# Neural-network predictions for materials that may not exist (not first-principles results)

trigonal AlPd8Si2Sr [P-31m]
functional: ML-DFT-r2SCAN
rigidity modulus: 42.9 GPa

Ga(010) on Pb-ended PbTiO3(100) (tetragonal perovskite structure)
functional: ML-r2SCAN+rVV10 with HSE06 band edges
Schottky barrier height for electrons: 1.36 eV

monoclinic CuMoV3 [C2/m]
functional: ML-DFT-r2SCAN
E_form: 0.01 eV/atom

aluminum nitride (0001)–tungsten digermanide interface
functional: ML-DFT-r2SCAN
energy per unit interface area: 2.36 J/m2

monoclinic BiHgNa3 [P21/c]
functional: ML-r2SCAN+rVV10
average electron effective mass: 0.238 m0

tetragonal HoNa4NbO12W2 [I41/a]
functional: ML-DFT-r2SCAN
high-frequency dielectric constant ε∞ (r2SCAN): 3.39

rhombohedral Cr3FeO8Zn2 [R-3m]
functional: ML-DFT-r2SCAN
high-frequency dielectric constant: 5.15

orthorhombic Ag5Mg5Sr2 [Pmmm], (001) facet
functional: ML-r2SCAN+rVV10
surface energy: 0.86 J/m2

orthorhombic AuIPb [Pnma]
functional: ML-r2SCAN+rVV10
E_form: -0.29 eV/atom

monoclinic Hg(HF)F2·H2O [C2/m], (110) facet, from the bulk band edges
functional: ML-DFT-HSE06
IP: 9.07 eV

hexagonal molybdenum monocarbide (MoC) [P-6m2], C–Mo antisite pair, charge: 0
functional: ML-DFT-r2SCAN
formation energy of a close antisite pair: 14.21 eV

β-Ga2O3 (100)–Pt2Sn3 interface
functional: ML-DFT-r2SCAN
energy per unit interface area: 1.27 J/m2

tetragonal B2IrTa [I41/amd], (114) facet
functional: ML-DFT-r2SCAN
surface energy: 2.19 J/m2

triclinic C2Cr3Mo8Si3V3 [P1], (001) facet
functional: ML-DFT-PBEsol
E_vac − EF: 4.28 eV

a-W0.52Ba0.27Nb0.21O2.355
functional: ML-r2SCAN+rVV10
remark: a learned potential made the glass
modulus of elasticity: 36.0 GPa

a-SiTaYOxNy (Si:Ta:Y = 49:47:4, O:N = 80:20)
functional: an ML model of a learned potential
ρ_mass: 4.97 g cm⁻³

AgMn2AlSe4 [I-4]
functional: ML-r2SCAN+rVV10
predicted band gap: 1.96 eV

rhombohedral Cu6Nb4O18Sn [R-3m], (0001) facet, from the bulk band edges
functional: ML-DFT-HSE06
IP: 8.12 eV

rhombohedral Mg3O6W [R-3]
functional: ML-r2SCAN+rVV10
rigidity modulus: 75 GPa

Li5VZn2H4N6 [Pbcn]
functional: ML-DFT-r2SCAN
E_form: -0.63 eV/atom

orthorhombic Au6Er3Sn5 [Pmmn]
functional: ML-DFT-r2SCAN
remark: 4f levels left out
predicted band gap: 0.00 eV

orthorhombic Hf11Mg3Zn12Zr5 [Cmmm]
functional: ML-DFT-r2SCAN
rigidity modulus: 54 GPa

monoclinic RbFeF4·H2O [C2/c], (101) facet, from the bulk band edges
functional: ML-DFT-HSE06
IP: 8.38 eV

silica (001) (P41212) covered by MAX-phase Ti2AlN (0001)
functional: ML-r2SCAN+rVV10 with HSE06 band edges
remark: this method failed a lab check
Schottky barrier height for electrons: 2.54 eV